Surrogate-model predictions

F-43m BAs(110) on P21 Te2O5(10-1) by surrogate r2SCAN+rVV10 -> interfacial work of separation 2.19 J m-2